Students should remember that CeAs2IO9 has an ML-estimated hardness of 2.38 GPa.